All results below come from a machine-learned surrogate that estimates what the named method would give; none is a calculation or measurement. Some random noise has been added.

Here the interfacial segregation energy (energy at the preferred interface site, taking the semiconductor interior as zero) for the Li interstitial at an interface site in the Pt3In/Si(001) stack (remark: an idealized interface) is given by estimated r²SCAN as -1.10 eV.
What does estimated r²SCAN give for the dopant segregation energy (best interface site relative to the semiconductor interior, negative if the interface is preferred) of an interstitial S atom at the plane of contact between Mg and Si(110) (remark: an idealized interface)? -4.0 eV.
Result for Se at a site normally held by Ge placed at the NiGe-on-Ge(001) interface (remark: an idealized interface), estimated r²SCAN level, segregation energy per dopant atom: -2.1 eV.
Property: segregation energy (best interface site versus semiconductor bulk, negative values favour pile-up); system: Zn on a host lattice site at the plane of contact between Ni2Si and Ge(111) (remark: an idealized interface); estimated r²SCAN value: about -1.46 eV.
Evaluating the dopant segregation energy (positive if the dopant prefers the semiconductor interior to every interface site) for Zn on a host lattice site where Ga (α-gallium) meets Si(110) (remark: an idealized interface) with estimated r²SCAN gives about -0.87 eV.
The estimated r²SCAN functional places the bulk-to-interface transfer energy (dopant energy at the best interface site minus that in the semiconductor) for interstitial H at the interface that Si(111) forms with Er5Si3 (remark: an idealized interface) at about -2.76 eV.
The estimated r²SCAN segregation energy per atom (most stable interface position minus a position inside the semiconductor) for the Te-on-Si substitution at the boundary between Si(001) and a film of amorphous Zr0.9Y0.1O1.95 (remark: an idealized interface; a learned potential made the glass) is -1.0 eV.
According to estimated r²SCAN, the segregation energy per atom (most stable interface position minus a position inside the semiconductor) for an extra Hf atom between lattice sites placed at the ZrGe2-on-Ge(111) interface (remark: an idealized interface) equals about -2.7 eV.
Entry for substitutional Se on the Si site at the Si(001) face beneath a layer of HfGe2 (C49) (remark: an idealized interface): estimated r²SCAN energy of segregation (dopant at the optimal interface site minus dopant in the semiconductor) = -2.38 eV.
Evaluating the interface segregation energy (referenced to the dopant inside the semiconductor, negative if the best interface site attracts it) for one C atom in place of a host Si atom at the Si(001) face beneath a layer of amorphous Hf0.5Zr0.5O1.45N0.36 (remark: an idealized interface; a learned potential made the glass) with estimated r²SCAN gives about -0.9 eV.
